Estimated by a model fitted to DFT

Nb4N5(100)/BaPd(010) interface
functional: surrogate r2SCAN+rVV10
work of separation: 1.59 J/m²

NbRuSb(110)/SnF3(111) interface
functional: surrogate r2SCAN+rVV10
work of separation: 1.19 J/m²

YGe(001)/Si3Ge(210) [diamond structure (310)] interface
functional: surrogate r2SCAN+rVV10
remark: this method failed a lab check: work of separation
work of separation: 2.02 J/m²

MgO(100)/SrO(100) interface
functional: surrogate r2SCAN+rVV10
work of separation: 0.51 J/m²

Pm-3m LiTl(100) on Pm-3m LaSn3(111)
functional: surrogate r2SCAN+rVV10
work of separation: 1.15 J/m²

TiC(100)/LaOS(201) interface
functional: surrogate r2SCAN+rVV10
remark: this method failed a lab check: work of separation
work of separation: 0.94 J/m²

LaRh2(111)/BeO(0001)A interface
functional: surrogate r2SCAN+rVV10
remark: this method failed a lab check: work of separation
work of separation: 2.09 J/m²

Co2Si(100)/TbZn(100) interface
functional: surrogate r2SCAN+rVV10
work of separation: 4.48 J/m²

Nb(110) on Al-ended Nb2AlC(0001) (211 MAX structure)
functional: surrogate r2SCAN+rVV10
remark: this method has passed no lab check, and failed one on pairs that react
work of separation: 4.08 J/m²

Fe(110) on a Sn-terminated 211 MAX-type Ti2SnC(0001) substrate
functional: surrogate r2SCAN+rVV10
remark: this method has passed no lab check, and failed one on pairs that react
work of separation: 3.39 J/m²

CuAu(001)/BaNb7O9(001) interface
functional: surrogate r2SCAN+rVV10
work of separation: 1.83 J/m²

NdCd(100)/Cu3Sn(001) interface
functional: surrogate r2SCAN+rVV10
work of separation: 2.39 J/m²

Hf(0001) on a N-terminated ε-Fe2N-type Ta2N(−12−11) substrate
functional: surrogate r2SCAN+rVV10
remark: this method has passed no lab check, and failed one on pairs that react
work of separation: 4.89 J/m²

LiZn(111)/SrIn2P2(0001) interface
functional: surrogate r2SCAN+rVV10
remark: this method failed a lab check: work of separation
work of separation: 2.27 J/m²

FePt(001)/Sn(110) interface
functional: surrogate r2SCAN+rVV10
work of separation: 2.96 J/m²

HfSe3(001)/SrCaSn(100) interface
functional: surrogate r2SCAN+rVV10
work of separation: 1.12 J/m²

HfSi2(021)/Lu(10-10) interface
functional: surrogate r2SCAN+rVV10
work of separation: 3.57 J/m²

Fm-3m NdSb(100) on I4/mcm W5Si3(100)
functional: surrogate r2SCAN+rVV10
work of separation: 1.85 J/m²

SrPd2(110)/TiRe(100) interface
functional: surrogate r2SCAN+rVV10
work of separation: 3.61 J/m²

Ag2F(01-11)/LiO(10-10) interface
functional: surrogate r2SCAN+rVV10
remark: this method failed a lab check: work of separation
work of separation: 0.73 J/m²

Im-3m Na(110) on Cmc21 Rb2S3(010)
functional: surrogate r2SCAN+rVV10
remark: this method failed a lab check: work of separation
work of separation: 1.1 J/m²

cubic CdS(100)/CdSnAs2(100) interface
functional: surrogate r2SCAN+rVV10
work of separation: 0.95 J/m²

Pnma Cr3C2(001) on Pnma TiB(001)
functional: surrogate r2SCAN+rVV10
work of separation: 4.92 J/m²

FeRh(110)/YPd3(100) interface
functional: surrogate r2SCAN+rVV10
work of separation: 3.57 J/m²